At the ML-r2SCAN level, the (La_Sn + Sn_La) defect complex in La3Sn5 in Cmcm (charge: 0) shows a formation energy of a pair of neighbouring anti-site defects of 1.56 eV.
At the ML-r2SCAN level, Ti and Na on each other's sites in Na2Ti3N4 in P-3m1 (charge: 0) shows a formation energy of a pair of neighbouring anti-site defects of 2.77 eV.